Estimates, from a fitted model

Columns: ML-estimated lattice constant c [Å]; ML-estimated volume per atom [Å³ per atom]; ML-estimated formation enthalpy [eV/atom]; ML-estimated modulus of compression [GPa]
Nd1 O1 Sb1 Se2 (P4/nmm) | 12.70 23 -1.73 62
Cu6 Se8 Sn1 W1 (P6_3mc) | 9.81 22 -0.34 52
K11 Mg1 Mn4 O16 (I-42m) | 8.96 17.0 -1.94 41
Hg1 S4 Y2 (I-4) | 11.85 24 -1.76 71
Mn0.14Pb0.67Bi2.2Te3.99Ag0.01 (R-3m) | 43.15 33 -0.23 37
Ba1 O4 Rb2 Si1 (I-42m) | 9.51 18.1 -2.77 54
Sm0.66Nd0.34Sc0.9Sb (I4/mmm) | 13.45 26 -1.05 66
Sr0.8La1.4Ca0.4Mn2Co0.4O7 (I4/mmm) | 17.82 12.0 -2.81 150
Gd1 S2 Si2 (I4/mmm) | 12.71 20 -1.18 78
YbCu2.35Ga9.65 (I4/mmm) | 11.68 17.2 -0.25 79
Ga1 Mg3 N3 (P4/mmm) | 12.44 12.7 -0.83 110
Ge3 Pd1 Pr1 (I4mm) | 10.57 19.6 -0.71 100
Sc3Hg0.03Mg0.47SiS7 (P6_3) | 7.58 19.9 -1.75 73
CrSiTe (P4/nmm) | 8.46 20 -0.21 40
Ce1 In2 Si2 (P-3m1) | 8.10 24 -0.41 67